Compound, Symmetry, Case, Functional, Result
orthorhombic Y₂CrN₃(011), Immm, -, ML-DFT-r2SCAN, surface energy σ 1.82 J/m^2
tetragonal Li₂BaGa₂O₂N₂(301), P4₂/m, from the bulk band edges, ML-DFT-r2SCAN, ionisation energy 3.55 eV